Machine-learning estimates, not calculations

wurtzite aluminum nitride (No. 186), (B(Al)–Li(i)) defect complex / surrogate HSE06 / complex binding energy ((B(Al)-Li(i))^{-} from B(Al)^{0} + Li(i)^{-}, > 0 is attractive): 1.14 eV
wurtzite ZnO (P63mc), Mn on Zn's site next to Sn on Zn's site / ML-predicted HSE06 / complex binding energy ((Mn(Zn)-Sn(Zn))^{2+} from Mn(Zn)^{0} + Sn(Zn)^{2+}, > 0 is attractive): 0.2 eV
alpha-SnO (P4/nmm), As on O's site next to Si on O's site / estimated HSE06 / complex binding energy (p-type limit, EF = Ev, > 0 is attractive): 2.02 eV
alpha-gallium nitride, (Cu(Ga)–Y(Ga)) defect complex / ML-estimated HSE06 / complex binding energy ((Cu(Ga)-Y(Ga))^{2-} from Cu(Ga)^{2-} + Y(Ga)^{0}, > 0 is attractive): 0.13 eV
4H-silicon carbide (No. 186), (Cd(Si)–Cu(C)) defect complex / ML-estimated HSE06 / complex binding energy ((Cd(Si)-Cu(C))^{+} from Cd(Si)^{0} + Cu(C)^{+}, > 0 is attractive): 2.26 eV
BN (F-43m), C on B's site next to interstitial Li / surrogate HSE06 / complex binding energy ((C(B)-Li(i))^{2+} from C(B)^{+} + Li(i)^{+}, > 0 is attractive): -0.67 eV
cubic zinc selenide, (Mo(Zn)–H(i)) defect complex / ML-estimated HSE06 / complex binding energy ((Mo(Zn)-H(i))^{3+} from Mo(Zn)^{2+} + H(i)^{+}, > 0 is attractive): -0.73 eV
monoclinic HfZrO4 (HZO) (No. 7), (Li(Zr)–W(Hf)) defect complex, an ordered alloy / ML-predicted HSE06 / complex binding energy ((Li(Zr)-W(Hf))^{4-} from Li(Zr)^{3-} + W(Hf)^{-}, > 0 is attractive): -0.24 eV
2H-tungsten disulfide, (As(S)–O(i)) defect complex / ML-predicted HSE06 / complex binding energy ((As(S)-O(i))^{0} from As(S)^{0} + O(i)^{0}, > 0 is attractive): 0.31 eV
zinc-blende indium phosphide, (Si(In)–Sr(In)) defect complex / ML-HSE06 / complex binding energy (n-type limit, EF = Ec, > 0 is attractive): 0.51 eV
alpha-quartz SiO2 (P3221), Lu on Si's site next to Sc on Si's site / ML-HSE06 / complex binding energy (EF = Ev + Eg/2, > 0 is attractive): -1.06 eV
β-silicon nitride, (O(N)–Zr(Si)) defect complex / ML-estimated HSE06 / complex binding energy ((O(N)-Zr(Si))^{-} from O(N)^{-} + Zr(Si)^{0}, > 0 is attractive): 1.16 eV
MgO (Fm-3m), Cd on Mg's site next to Na on Mg's site / surrogate HSE06 / complex binding energy ((Cd(Mg)-Na(Mg))^{-} from Cd(Mg)^{0} + Na(Mg)^{-}, > 0 is attractive): 0.01 eV
theta-Al2O3 (C2/m), N on O's site next to interstitial Ni / ML-estimated HSE06 / complex binding energy (p-type limit, EF = Ev, > 0 is attractive): -1.34 eV
HfO2 (Pca21), B on Hf's site next to interstitial Mn / ML-HSE06 / complex binding energy ((B(Hf)-Mn(i))^{0} from B(Hf)^{-} + Mn(i)^{+}, > 0 is attractive): 1.96 eV
zinc-blende ZnS (F-43m), In on Zn's site next to interstitial Fe / ML-predicted HSE06 / complex binding energy ((In(Zn)-Fe(i))^{+} from In(Zn)^{+} + Fe(i)^{0}, > 0 is attractive): 0.13 eV
sinoite (disilicon dinitride oxide), (V(Si)–O(i)) defect complex / estimated HSE06 / complex binding energy ((V(Si)-O(i))^{2-} from V(Si)^{2-} + O(i)^{0}, > 0 is attractive): 1.9 eV
CuAu-type InGaAs2, Br on As's site next to Zn on Ga's site, an ordered alloy / estimated HSE06 / complex binding energy ((Br(As)-Zn(Ga))^{+} from Br(As)^{2+} + Zn(Ga)^{-}, > 0 is attractive): 0.84 eV
rutile germanium dioxide, (Si(Ge)–Y(Ge)) defect complex / ML-predicted HSE06 / complex binding energy (p-type limit, EF = Ev, > 0 is attractive): 0.41 eV
2H-molybdenum disulfide (No. 194), (Na(i)–Na(i)) defect complex / estimated HSE06 / complex binding energy (neutral pair from neutral constituents, > 0 is attractive): -0.37 eV
rhombohedral perovskite lanthanum aluminate, (B(La)–Mo(Al)) defect complex / surrogate HSE06 / complex binding energy ((B(La)-Mo(Al))^{2+} from B(La)^{0} + Mo(Al)^{2+}, > 0 is attractive): 0.8 eV
cubic gallium phosphide, (Mo(Ga)–Sb(Ga)) defect complex / estimated HSE06 / complex binding energy ((Mo(Ga)-Sb(Ga))^{2+} from Mo(Ga)^{0} + Sb(Ga)^{2+}, > 0 is attractive): 0.12 eV
rutile titanium dioxide (No. 136), (Si(O)–Na(i)) defect complex / estimated HSE06 / complex binding energy ((Si(O)-Na(i))^{0} from Si(O)^{-} + Na(i)^{+}, > 0 is attractive): 0.1 eV
zinc-blende GaSb (F-43m), C on Ga's site next to Cl on Sb's site / surrogate HSE06 / complex binding energy (p-type limit, EF = Ev, > 0 is attractive): 0.25 eV
c-indium oxide, (Mn(In)–V(O)) defect complex / ML-HSE06 / complex binding energy (Fermi level at the host's own trapped hole's level, > 0 is attractive): -0.93 eV
zinc-blende AlAs (F-43m), Ni on Al's site next to interstitial O / ML-estimated HSE06 / complex binding energy ((Ni(Al)-O(i))^{+} from Ni(Al)^{+} + O(i)^{0}, > 0 is attractive): 0.24 eV
β-Ga2O3 (C2/m), P on Ga's site next to Ti on Ga's site / ML-estimated HSE06 / complex binding energy ((P(Ga)-Ti(Ga))^{+} from P(Ga)^{+} + Ti(Ga)^{0}, > 0 is attractive): 0.32 eV
diamond cubic Si (Fd-3m), interstitial Mn next to interstitial O / ML-estimated HSE06 / complex binding energy ((Mn(i)-O(i))^{2+} from Mn(i)^{2+} + O(i)^{0}, > 0 is attractive): 0.62 eV
diamond-cubic Ge (Fd-3m), Si on Ge's site next to interstitial vanadium (V, which isn't a vacancy) / ML-HSE06 / complex binding energy (p-type limit, EF = Ev, > 0 is attractive): 0.04 eV
zircon-type ZrSiO4, (B(Zr)–V(Zr)) defect complex / estimated HSE06 / complex binding energy ((B(Zr)-V(Zr))^{+} from B(Zr)^{0} + V(Zr)^{+}, > 0 is attractive): 1.27 eV
InGaZnO4 (P2/m), Na on In's site next to interstitial H, an ordered alloy / ML-estimated HSE06 / complex binding energy ((Na(In)-H(i))^{-} from Na(In)^{2-} + H(i)^{+}, > 0 is attractive): 1.36 eV
cubic scandium oxide, (Te(O)–V(Sc)) defect complex / ML-predicted HSE06 / complex binding energy ((Te(O)-V(Sc))^{-} from Te(O)^{2+} + V(Sc)^{3-}, > 0 is attractive): 4.52 eV